Estimated by a model fitted to DFT

Calculations on a complex of the Se-on-O substitution and Ti occupying one Mg site at nearest-neighbour separation in rock-salt MgO with ML-HSE06 (remark: shallow levels aren't counted) yield a E_C − ε(+2/+1) of 3.37 eV.
Calculations on Ga substituting for S next to the Zn vacancy in zinc-blende ZnS with ML-estimated HSE06 (remark: shallow levels aren't counted) yield an energy of the -1/-2 transition below the conduction band bottom of 1.16 eV.
Calculations on the first-neighbour pair formed by the Re-on-Zr substitution and an interstitial Ni atom in monoclinic ZrO2 with estimated HSE06 (remark: shallow levels aren't counted) yield a ε(+1/0) measured down from the conduction band edge of 1.56 eV.
With surrogate HSE06, we obtain for the 1NN complex of a single Nb atom replacing Si with the K interstitial in α-quartz SiO2 (remark: shallow levels aren't counted) a 0/-1 level below the conduction band minimum of 0.45 eV.